Estimated by a model fitted to DFT

- monoclinic TaSb2 (20-1) deposited on tetragonal GeO2 (100): ML-predicted r²SCAN+rVV10 (remark: this method failed a lab check: work of separation) interface separation energy 0.3 J/m^2